Properties predicted by machine learning for known or invented materials:

Within ML-r2SCAN with HSE06's shift, amorphous tantalum hafnium aluminum oxide (Hf/(Ta+Hf+Al) = 0.25, Al/(Ta+Hf+Al) = 0.17) (remark: a learned potential made the glass; this method failed a lab check) is found to have an estimated Tauc optical gap of 4.82 eV. Ba2SnBi2 intermetallic in No. 71 was studied in ML-r2SCAN+rVV10, where its bulk modulus B equals 34.7 GPa. Y2Te3 (yttrium telluride) in No. 166 was studied in ML-HSE06, where its estimated E_gap equals 1.63 eV. Within ML-r2SCAN+rVV10, P4/mmm TiAlN2(001) [rock salt (100)] on R-3c NaNO3(10-11) (remark: this method failed a lab check) is found to have an ideal work of separation of 2.45 J/m^2. Within ML-r²SCAN, Mg and K on each other's sites in KMgH3 in Pnma (charge: 0) is found to have a formation energy of a pair of neighbouring anti-site defects of 2.66 eV. Hg0.0625Zn0.75Cd0.1875Se/Al0.8125Ga0.1875As on GaAs0.875Sb0.125(001) was studied in ML-HSE06 with spin–orbit coupling (remark: this method failed a lab check), where its conduction band discontinuity ΔEc (positive if higher in Al0.8125Ga0.1875As) equals 0.55 eV. the interface between MgEr and Si(110), with B segregated at the interface was studied in ML-r²SCAN, where its interfacial energy per unit area (γ_int) equals -0.46 J/m^2. The (010) surface of BaBeSe2 in Pmc21 was studied in ML-r²SCAN, where its E_vac − E_VBM equals 4.93 eV. Within ML-r2SCAN+U, LiAlMo4O8 (lithium aluminum molybdenum oxide) in No. 216 is found to have an electron band mass of 1.42 m_e. Within ML-HSE06, a S-on-Au antisite in Ag2AuCrS4 (silver gold chromium sulfide) in No. 55 (remark: further charges may be stable) is found to have a (0/-1) charge transition level above the VBM of 1.03 eV. The (11-20) surface of Pb3Gd4O9 in R3 was studied in ML-r²SCAN, where its surface energy equals 0.71 J/m^2. Hf3AlN(001) on top of Mg2V2O7(001) was studied in ML-r2SCAN+rVV10 with HSE06 band edges (remark: this method failed a lab check), where its Schottky barrier to the conduction band equals 0.35 eV. Y2C3S in No. 2 was studied in ML-r2SCAN+rVV10, where its estimated E_gap equals 0.34 eV. Cd4Co8O17 (cadmium cobalt oxide) in No. 40 was studied in ML-r²SCAN, where its optical dielectric constant calculated with r2SCAN equals 7.78. Ba2ScAlSi2 (barium scandium aluminum silicide) in No. 72 was studied in ML-r²SCAN, where its formation enthalpy equals -0.51 eV per atom. Na3Lu3AlS7 in Amm2 was studied in ML-r²SCAN, where its estimated E_gap equals 0.00 eV. Tb3As2S in No. 71 was studied in ML-r2SCAN+rVV10, where its bulk modulus B equals 91 GPa. Within ML-r²SCAN, TlBaSiTaO6 in No. 216 is found to have an electron band mass of 0.61 m_e. Within ML-r2SCAN with HSE06 band edges, Sr on the In site in ZnInGaO4 (zinc indium gallium oxide) in No. 63 (at the chemical potential limit most favorable to the defect) (remark: further charges may be stable) is found to have an E_form (EF at midgap) of 1.93 eV. Fr2NaLuI6 (francium sodium lutetium iodide) in No. 225 was studied in ML-r2SCAN+rVV10, where its electron band mass equals 1.02 m_e. Within ML-r2SCAN+rVV10, Ba2CaS3 in P-3m1 is found to have a bulk modulus B of 50.3 GPa. Within ML-r2SCAN+rVV10 with HSE06 band edges, Rh(001) on HfGeO4(001) (scheelite structure) is found to have a Schottky barrier to the conduction band of 2.39 eV. LiCoO2 in R3m was studied in ML-HSE06, where its estimated E_gap equals 4.11 eV. Within ML-r²SCAN, the (201) facet of Ca3LaAs3 (calcium lanthanum arsenide) in No. 198 (from the bulk band edges) is found to have an E_vac − E_VBM of 3.57 eV. Within ML-r²SCAN, the (310) facet of AuPb2 intermetallic in No. 140 is found to have a surface energy of 0.40 J/m^2. The (010) surface of C34H28O16 in P-1 (from the bulk band edges) was studied in ML-HSE06, where its E_vac − E_VBM equals 6.05 eV. 2L-VPd2Te3 was studied in ML-r2SCAN+rVV10 (remark: this method failed a lab check), where its W_sep equals 0.427 J/m^2. Within ML-r2SCAN+rVV10 with HSE06 band edges, cubic CdS(110) on RuSe2(100) is found to have a valence band discontinuity ΔEv (positive if higher in CdS) of -0.54 eV. The (102) facet of MgCl2·Be2O in No. 62 was studied in ML-r2SCAN+rVV10, where its surface energy equals 0.33 J/m^2. The (100) facet of KBaHgBi intermetallic in No. 216 (from the bulk band edges) was studied in ML-HSE06, where its E_vac − E_VBM equals 3.02 eV. Mg on the Y site in SrY2O4 (strontium yttrium oxide) in No. 63 was studied in ML-HSE06 (remark: further charges may be stable), where its (0/-1) charge transition level above the VBM equals 0.91 eV. Within ML-r2SCAN+rVV10, the In(101)/Al-terminated AlB2(10−14) interface (remark: this method failed a lab check) is found to have an ideal work of separation of 1.37 J/m^2.